Calculated results with some random noise added

Calculations on substitutional Li on the Ga site (Li_Ga) in beta-Ga2O3 (space group C2/m) with approximate hybrid DFT (HSE06) yield a charge-state transition level (−/2−) referenced to the VBM of 1.94 eV. Calculations on Ca on Zr's site next to a vacancy of O in monoclinic ZrO2 (space group P21/c) with approximate hybrid DFT (HSE06) yield a charge-state transition level (−/2−) referenced to the VBM of 5.31 eV. Calculations on a defect pair of substitutional Mg on the Si site and substitutional As on the Si site (Mg_Si–As_Si) in 4H-SiC with approximate hybrid DFT (HSE06) yield a charge-state transition level (0/−) referenced to the VBM of 0.61 eV. Calculations on a defect pair of an O interstitial and substitutional Y on the Al site (O_i–Y_Al) in α-Al2O3 (space group R-3c) with approximate hybrid DFT (HSE06) (remark: Y_Al–O_i(-2) is lower with its parts further apart) yield a charge-state transition level (0/2−) referenced to the VBM of 4.45 eV.